These notes report only estimates from a machine-learned model of what the named methods would give, not calculations or measurements. Some random noise has been added.

Within estimated HSE06 hybrid DFT, the sequential binding energy (energy with which the preformed neutral cluster holds one further neutral interstitial) for a single Sc interstitial bound to a vacancy whose nearest neighbours include one S in Si-I comes to about 3.60 eV.
Next is the complex formed by gold at an interstitial site and gold at an interstitial site (Au_{i}–Au_{i}) in diamond-cubic Ge, where estimated HSE06 hybrid DFT puts the binding energy (positive if they attract) (between neutral defects) at 1.2 eV.
For reference, the estimated HSE06 hybrid DFT binding energy (positive if bound) for neutral pair from neutral constituents for the zinc-scandium pair (Zn$_\text{i}$–Sc$_\text{Si}$) in zincblende Si$_{0.5}$Ge$_{0.5}$ (long-range-ordered alloy) is about 3.3 eV.
The binding energy (positive if they attract) (between neutral defects) that estimated HSE06 hybrid DFT assigns to the Ta_{i}–Na_{i} pair in zinc-blende SiGe (atomically ordered alloy) is 1.1 eV.
For a Sb(Si)-Li(Si) pair in zinc-blende Si₀.₅Ge₀.₅ (an ordered alloy), the pairing energy for neutral defects (positive means attraction) at the estimated HSE06 hybrid DFT level of theory is 1.56 eV.
In this work, the interstitial trapping energy for a vacancy decorated with two Ge on adjacent substitutional sites in Si-I after capturing one Mn atom in an interstitial position (remark: all defects neutral) at the estimated HSE06 hybrid DFT level is 3.32 eV.
The estimated HSE06 hybrid DFT prediction for the binding energy (positive if they attract) (between neutral defects) of the Ba-Mo pair (Ba_Ge–Moᵢ) in Ge is 2.34 eV.
In estimated HSE06 hybrid DFT, the total cluster binding energy associated with the dopant-decorated vacancy In2Ge2V in diamond cubic Si (Fd-3m) (remark: all defects neutral) is about 4.4 eV.
According to estimated HSE06 hybrid DFT, the pair binding energy (positive means attraction) for neutral defects for an Y atom occupying a Ge lattice site paired with the Pt interstitial in zinc-blende SiGe (F-43m, an ordered alloy) equals 3.35 eV.
The table lists the estimated HSE06 hybrid DFT interstitial trapping energy for the defect in elemental silicon-I made by adding one W atom in an interstitial position to a monovacancy with four Ge substituted in its first shell (remark: all defects neutral) as 3.24 eV.
